Output of a DFT surrogate for known or invented materials (not calculations).

Compound	Space group	Case	Method	Remark	Result
BeAu on Si(111), with segregated Al	-	-	ML-r2SCAN meta-GGA	-	interface energy per unit area 0.5 J/m^2
IrW/a-Al₂O₃ interface	-	-	ML-r2SCAN meta-GGA	a learned potential made the glass; this method failed a lab check	effective workfunction Φ_eff 4.5 eV
Sr2V4RhSb3	P-4m2	Rh and V on each other's sites, charge: 0	ML-r2SCAN meta-GGA	-	formation energy of a close antisite pair 0.6 eV
amorphous Se₀.₅₅As₀.₂₇Hf₀.₁₁Si₀.₀₇	-	-	ML-r2SCAN meta-GGA	a learned potential made the glass	total dielectric constant (electronic + ionic) 11
Y₃GaO₆	Cmc2₁	-	ML-r2SCAN meta-GGA	-	incompressibility 151 GPa
(001)-oriented TiW₇ surface	P4/mmm	-	ML-r2SCAN meta-GGA	-	E_surf 3.7 J/m^2
SrPd₂(111) [Fd3̄m]/Na₂O(110) [Fm3̄m] junction, fit 4	-	-	ML-r2SCAN+rVV10	this method failed a lab check	interfacial work of separation 1.1 J/m^2
Ga₂AsP covered by a-Sc₀.₇Mg₀.₃O₁.₃₅	-	-	ML-r2SCAN with hybrid band edges	a learned potential made the glass; this method failed a lab check	conduction-band offset ΔEc (insulator relative to the semiconductor) 1.6 eV
Pt3(AsF6)F6	Im-3m	-	ML-r2SCAN meta-GGA	-	modulus of rigidity 19 GPa
amorphous Zn44Ge34Ga22 oxide	-	-	ML-r2SCAN+rVV10	a learned potential made the glass	ρ 5.0 g/cc
GaN covered by a-Al₀.₉Ti₀.₁O₁.₅	-	-	ML-r2SCAN with hybrid band edges	a learned potential made the glass; this method failed a lab check	conduction-band offset ΔEc (insulator relative to the semiconductor) 2.2 eV
KLi₂VSi₄O₁₂	P1̄	-	ML-HSE06 hybrid DFT	-	estimated band gap 4.5 eV